compound; symmetry; theory; bulk modulus B [GPa]
Ca3La5Cu20Ir2; Cmcm, #63; ML-PBEsol; 91